Estimated by a model fitted to DFT

Within surrogate r²SCAN+rVV10, IrGe₄(101̄1) [P3₁21]/TaC(100) [Fm3̄m] is found to have an ideal work of separation of 1.87 J m⁻².
Within surrogate r²SCAN+rVV10, MgAu(110) [Pm3̄m]/Ba₃As₂O₈(011̄2) [R3̄m] (remark: this method failed a lab check: work of separation) is found to have an ideal work of separation of 0.98 J m⁻².